Estimates from a network trained on simulations (not calculations):

A (104)-oriented surface of AgAl₃As₂Se₂ (#115) (from the bulk band edges) was studied in ML-r2SCAN, where its ionization potential equals 5.5 eV.
A (101)-oriented surface of SrMg₂P₂ (#139) (from the bulk band edges) was studied in ML-r2SCAN, where its ionization potential equals 4.1 eV.